According to ML-r2SCAN, tetragonal Hf3LiN4 [I4/mmm, No. 139] has a shear modulus of 186 GPa.

According to ML-r2SCAN, cubic W2PdFe10Al5 [Fm-3m, No. 225] has a shear modulus of 77 GPa.

At the ML-r2SCAN level, hexagonal Ni5Te [P-62m, No. 189] shows a shear modulus of 47.8 GPa.

At the ML-PBEsol level, ZrMn3CuH3 [Cm] shows a shear modulus of 66 GPa.

At the ML-r2SCAN level, tetragonal ZrY2Ge2 [I-4, No. 82] shows a shear modulus of 53 GPa.

According to ML-r2SCAN, Ba2Mg3Ru [P4/mmm] has a shear modulus of 14.7 GPa.

According to ML-r2SCAN, TlFe2Tb2 [Cmmm] has a shear modulus of 33.3 GPa.

According to ML-r2SCAN, monoclinic AlZn2SbS2 [Cm, No. 8] has a shear modulus of 31.4 GPa.